Estimates for ideal, clean interfaces

Calculations on Pd2Si(11-21) [P-62m] on a Cu2GeTe3(121) [Imm2] substrate with ML-estimated r²SCAN+rVV10 yield a work of interfacial separation of 1.49 J/m2.